# Learned estimates of DFT results (not first-principles results)

| formula | functional | remark | ideal work of separation [J m⁻²] |
|---|---|---|---|
| CaF₂(110) (Fm-3m) covered by BaZrO₃(100) (Pm-3m) | ML-r²SCAN+rVV10 | this method failed a lab check | 1.3 |
| P63/mmc GaSe(0001) on I41/amd ScPO4(110) | ML-r²SCAN+rVV10 | this method failed a lab check | 0.2 |
| MoP(0001) (P-6m2) covered by CaTiO₃(010) (Pnma) | ML-r²SCAN+rVV10 | this method failed a lab check | 2.7 |
| CuAl₂(110) (I4/mcm) covered by Cd₂GeAs₄(001) (Pnma) | ML-r²SCAN+rVV10 | this method failed a lab check | 1.2 |
| Ba₂ZnN₂(110) (I4/mmm) covered by Cu₃TaTe₄(110) (P-43m) | ML-r²SCAN+rVV10 | this method failed a lab check | 0.9 |
| SiO₂(110) (I-42d) covered by Sr₃P₂O₈(01-15) (R-3m) | ML-r²SCAN+rVV10 | this method failed a lab check | 2.1 |
| Fm-3m K2SiF6(110) on Pnnm RuP2(101) | ML-r²SCAN+rVV10 | this method failed a lab check | 0.3 |
| Fm-3m NbC(100) on Fd-3m LuRh2(110) | ML-r²SCAN+rVV10 | this method failed a lab check | 3.0 |
| P63/mmc ScTe(10-10) on P4/nmm Ba2OTe(001) | ML-r²SCAN+rVV10 | this method failed a lab check | 0.2 |
| P63/mmc Er(10-10) on I4/mmm CaO2(001) | ML-r²SCAN+rVV10 | this method failed a lab check | 7.0 |
| LiZnN(100) (F-43m) covered by HfH₂(101) (I4/mmm) | ML-r²SCAN+rVV10 | this method failed a lab check | 2.3 |
| Al₂TiO₅(011) (Cmcm) covered by MgBr₂(0001) (P-3m1) | ML-r²SCAN+rVV10 | this method failed a lab check | 0.2 |
| La₂Pd₂O₅(110) (P4₂/m) covered by V₃Si(111) (Pm-3n) | ML-r²SCAN+rVV10 | this method failed a lab check | 4.1 |
| Cmcm NbB(010) on P42/mnm TaO2(100) | ML-r²SCAN+rVV10 | this method failed a lab check | 3.0 |
| ScGe(010) (Cmcm) covered by YSi(111) (Cmcm), lattice match 3 | ML-r²SCAN+rVV10 | this method failed a lab check | 1.8 |
| AgGaTe₂(101) (I-42d) covered by CaGeN₂(110) (I-42d) | ML-r²SCAN+rVV10 | this method failed a lab check | 0.9 |
| Pnma CaZrO3(010) on P42/mnm NiF2(110) | ML-r²SCAN+rVV10 | this method failed a lab check | 1.5 |
| V(110) (Im-3m) covered by BaTe₂(101) (I4/mcm) | ML-r²SCAN+rVV10 | this method failed a lab check | 2.6 |
| P-3m1 La2O3(0001) on Pnnm FeSe2(001) | ML-r²SCAN+rVV10 | this method failed a lab check | 0.9 |
| LaBO₃(101) (Pnma) covered by Mo₂C(010) (Pbcn) | ML-r²SCAN+rVV10 | this method failed a lab check | 1.5 |
| CaAl₄O₇(100) (C2/c) covered by MoO₂(100) (P4₂/mnm) | ML-r²SCAN+rVV10 | this method failed a lab check | 0.9 |
| Cu₂O(110) (Pn-3m) covered by TiSe₂(0001) (P-3m1) | ML-r²SCAN+rVV10 | this method failed a lab check | 0.9 |
| P3121 Te(10-10) on Pnma SrZrO3(001) | ML-r²SCAN+rVV10 | this method failed a lab check | 0.4 |
| TaN(10-11) (P-6m2) covered by Pt(100) (Fm-3m), lattice match 4 | ML-r²SCAN+rVV10 | this method failed a lab check | 6.0 |
| Im-3m Cs(110) on R-3m RbErS2(10-11), fit 2 | ML-r²SCAN+rVV10 | this method failed a lab check | 0.3 |
| RuS₂(100) (Pa-3) covered by TaAs(001) (I4₁md) | ML-r²SCAN+rVV10 | this method failed a lab check | 3.5 |
| Cu(111) (Fm-3m) covered by Pr₂O₂S(0001) (P-3m1) | ML-r²SCAN+rVV10 | this method failed a lab check | 1.3 |
| P4/mcc TaTe4(100) on P-4m2 Ga2AsP(100) [zincblende (110)] | ML-r²SCAN+rVV10 | this method failed a lab check | 0.4 |
| NbRuSb(110) (F-43m) covered by ZrO₂(100) (P4₂/nmc) | ML-r²SCAN+rVV10 | this method failed a lab check | 1.8 |
| CaSnF₆(01-12) (R-3) covered by ZrW₂(100) (Fd-3m) | ML-r²SCAN+rVV10 | this method failed a lab check | 2.7 |
| Nb₄AlC₃(0001) (P6₃/mmc) covered by Al(111) (Fm-3m) | ML-r²SCAN+rVV10 | this method failed a lab check | 3.8 |
| CaPtF₆(11-20) (R-3) covered by Rh(100) (Fm-3m) | ML-r²SCAN+rVV10 | this method failed a lab check | 1.1 |